Neural-network predictions for real and hypothetical materials (not first-principles results)

* tetragonal ordered BeGe₀.₅Sn₀.₅N₂ [I4̄]: ML-HSE06 with spin-orbit coupling where it matters, over all directions conduction-band effective mass 0.30 m0
* orthorhombic InKCl₄ [Pnna]: ML-r²SCAN+rVV10 conduction-band effective mass 0.62 m0
* triclinic CdZnH₂O₃ [P1]: ML-r²SCAN+rVV10 conduction-band effective mass 0.34 m0
* LiMg6ScTe6O2 [Pmm2]: ML-r²SCAN+rVV10 conduction-band effective mass 1.07 m0